- orthorhombic lead zirconium oxide, Na(Zr): an ML model of the study of a defect (r2SCAN, against HSE06's band edges) (remark: further charges may be stable) mid-gap defect formation energy in the most favourable chemical-potential limit -0.11 eV
- Bi2IrO5 in Pbam: ML-DFT (PBEsol) formation energy -1.03 eV atom⁻¹